Estimates, from a fitted model

# ML-estimated formation enthalpy [eV per atom]; ML-estimated Vickers hardness [GPa]; ML-estimated melting temperature [kelvins]; ML-estimated Debye temperature Θ_D [K]
FeTa3: -0.07 11.0 2172 303
BrSi (Pm-3m, no. 221): -0.55 1.56 613 188
NbAl1.5Cu0.5: -0.46 9.1 1817 530
Br6C6: 0.10 1.27 574 168
Zr0.9Hf0.1Br3.1: -1.6 1.38 852 148
Nb6W7: -0.07 4.76 2932 330
Ba5Ca8Mn4O21: -2.9 7.1 2037 422
Rb2TiF6: -3.4 1.43 849 251
BiHSe: -0.10 1.09 621 157
H2S2Zn: -0.52 1.54 734 271
F4GdLi: -4.0 2.72 1156 364
LiSe: -1.0 1.14 896 262
Cl6K4Zn: -2.1 0.456 797 210
YCo6: -0.14 3.48 1624 368
Sb3O5: -1.5 3.45 989 277
CaSbS2Cl: -1.4 1.11 990 239
NNa9O3: -1.0 2.46 1046 413
Ge3Ni: -0.15 4.92 834 358
CeLaO3: -3.8 6.7 2497 354
Hg3S12Sb4Sc2: -0.69 1.19 1005 201
Eu2Ga7: -0.49 3.08 1043 258
Ag2GeO3: -1.0 3.07 1026 231
AlCsHO10P3: -2.6 5.1 1069 419
Ca5HSb3: -1.1 2.75 1610 269
Al3Pt: -0.68 7.4 1481 387
YbNi0.2Zn2.8: -0.35 3.58 1002 258
Bi2Cl7Cs: -1.3 0.56 690 140
Ge2O7Pr2: -2.9 7.2 1709 423
KLi2Sb: -0.64 1.66 1066 271
As2MoSbSm: -0.73 4.04 1547 278
Lu2N3O6V3: -2.4 10.1 1711 404
Pb3Sn: -0.02 0.382 529 112